Approximate values: calculated results with some random noise added.

The approximate r2SCAN (VASP, relaxed) value of the ΦBn shift for a substitutional boron impurity at the amorphous-Ti0.50Si0.50-on-Si contact (sample 23, atomic plane 1, Si site 1, first shell of 1 Ti and 4 Si) is 0.07 eV.
Going by approximate r2SCAN+rVV10 with HSE06 band edges, the valence-band edge of the bottom layer above that of the top layer for PbI2 on Mo0.75W0.25S2 (remark: this method failed a lab check: barrier for holes) should be 1.27 eV.
Next is the Al–F complex (Al_Y–F_O) in cubic yttria, where approximate DFT (r2SCAN) puts the lowest energy found relative to the nearest-neighbour configuration for defects 4.47 Å apart in charge state +1 at about 0.38 eV.
With the approximate r2SCAN (VASP, relaxed) functional, the E_seg relative to the bulk for the boron dopant replacing germanium at site 6 of atomic plane 4 (coordinated by 2 Ge and 2 Si) at the interface between Si0.5Ge0.5 and amorphous Ti0.50(Si,Ge)0.50, wide sample 6 works out to about -0.18 eV.
Density functional theory with approximate DFT (r2SCAN) puts the energy of segregation to the interface from within Si0.75Ge0.25 for the Si/Si0.75Ge0.25(001) heterojunction with Br incorporated interstitially at the interface (impurity sheet density 0.83×10¹⁴ cm⁻²) (remark: the alloy is an ordered stand-in) at about 0.0 eV.
At the approximate DFT (r2SCAN) level, the energy required to form a vacancy for vacancy-mediated In diffusion on the Nb sublattice in niobium metal is about 2.77 eV.
Modelling Zr migration by the vacancy mechanism in NiSi (Pnma, orthorhombic, on Ni's site, paired with a vacancy of Ni) with approximate DFT (r2SCAN), one finds that the highest solute-jump saddle-point energy Esp is about 0.19 eV.
Checked the approximate hybrid DFT (HSE06) pair binding energy for neutral defects (positive means attraction) for the Mg–N complex (Mg_Si–N_C) in 4H-silicon carbide (P6_3mc, #186) and got about 3.88 eV.
Q: What is the approximate DFT (r2SCAN) unrelaxed work of separation for crystalline V on an a-ZrO2 substrate, interfacial oxygen 7 nm⁻² (remark: a learned potential made the glass)? A: 1.91 J/m².
We report the approximate DFT (r2SCAN) (2+/0) charge transition level above the VBM for Al on Mg's site next to Al on Mg's site in MgO (Fm-3m) (remark: at or just beyond a band edge in HSE06) as 6.20 eV.
The ΔEm ([0 1 0] direction) obtained with approximate hybrid DFT (HSE06) for vacancy-mediated S diffusion on the O sublattice in θ-aluminum oxide (2+ charge state) is 2.16 eV.
